Rough figures, taken from calculations and perturbed at random

{"compound": "monoclinic ZrO2", "space_group": "P21/c", "system": "Sc on Zr's site next to Ta on Zr's site", "method": "approximate hybrid DFT (HSE06)", "binding energy of the complex (isolated defects minus complex) for neutral pair from neutral constituents [eV]": 4.45}